{"compound": "Pd with Cr in solid solution (500 K)", "method": "ML-r²SCAN", "Gibbs free energy of grain boundary segregation [eV]": -0.1}
{"compound": "monoclinic Gd₅S₆", "space_group": "C2/m, No. 12", "method": "ML-r2SCAN+rVV10", "estimated VBM–CBM gap [eV]": 0.0}
{"compound": "orthorhombic CsScZnS₃", "space_group": "Cmcm, No. 63", "method": "ML-r²SCAN", "estimated VBM–CBM gap [eV]": 2.5}
{"compound": "hexagonal K₃YSi₂O₇", "space_group": "P6₃/mmc, No. 194", "method": "ML-r²SCAN", "heat of formation [eV per atom]": -2.9}
{"compound": "Cs2UO2(P2O7)", "space_group": "Pmmn", "system": "N on O's site, in the growth that favours it most", "method": "ML-r2SCAN with HSE06 band edges", "remark": "further charges may be stable", "defect formation enthalpy with the Fermi energy at midgap [eV]": 2.9}
{"compound": "hexagonal HgTi₃GaSn₄", "space_group": "P6/mmm, No. 191", "method": "ML-r2SCAN+rVV10", "heat of formation [eV per atom]": -0.2}
{"compound": "Rb5ErMo4O16", "space_group": "P2/c", "system": "(011) surface", "method": "ML-r²SCAN", "remark": "4f levels left out", "E_vac − E_VBM [eV]": 6.0}
{"compound": "NiAl(110) on Pb-ended PbTiO3(100) (tetragonal perovskite structure)", "method": "ML-r2SCAN+rVV10 with HSE06 band edges", "n-type SBH [eV]": 1.0}
{"compound": "SrCa2SnClF7", "space_group": "Pnma", "method": "ML-r2SCAN and r2SCAN+rVV10", "high-frequency relative permittivity": 2.8}
{"compound": "hexagonal Pr₂NdTaAt₂I₄O₄", "space_group": "P6₃/m, No. 176", "method": "ML-r2SCAN+rVV10", "effective hole mass [m_e]": 0.8}
{"compound": "orthorhombic Ta₆Al₂Ge₃C₂", "space_group": "Cmm2, No. 35", "system": "(001) surface plane", "method": "ML-r²SCAN", "vacuum work function [eV]": 4.3}
{"compound": "trigonal LaInMo₂O₈", "space_group": "P3̄m1, No. 164", "method": "ML-r2SCAN+U", "modulus of rigidity [GPa]": 10}